Machine-learning estimates, not calculations

| Formula | Symmetry | Case | Method | Result |
|---|---|---|---|---|
| 4H-SiC | - | bismuth on the silicon site paired with a chlorine interstitial | ML-HSE06 | association energy for Bi_Si(+1) + Cl_i(+1) → Bi_Si–Cl_i(+2) -0.38 eV |
| wurtzite GaN | - | complex of a carbon atom occupying a nitrogen site and molybdenum in place of one gallium atom | ML-predicted HSE06 | binding energy at E_F = the conduction band's bottom 0.32 eV |
| monoclinic ZrO2 | - | Be at a site normally held by Zr with substitutional Mg on the Zr site as its nearest neighbour | ML-predicted HSE06 | complex binding energy for total charge -1 1.37 eV |
| monoclinic HfO2 | - | single O interstitial and Mg at a site normally held by Hf side by side | ML-estimated HSE06 | fixed-charge binding energy for Mg_Hf(0) + O_i(0) → Mg_Hf–O_i(0) 1.41 eV |
| alpha-Al2O3 | - | Sc replacing an Al atom beside C on the O site | ML-estimated HSE06 | binding energy (positive if they attract) (C_O(0) + Sc_Al(0) → C_O–Sc_Al(0)) 0.22 eV |
| diamond cubic Si | Fd-3m | one Sb atom in place of a host Si atom immediately neighbouring interstitial Na | ML-HSE06 | binding energy of the complex formed via Sb_Si(+1) + Na_i(+1) → Sb_Si–Na_i(+2) -0.39 eV |
| InGaZnO4 | P2/m | Ti on Ga's site next to a vacancy of Zn, an ordered alloy | surrogate HSE06 | pair binding energy (Ti_Ga(+1) + v_Zn(+1) → Ti_Ga–v_Zn(+2)) -0.3 eV |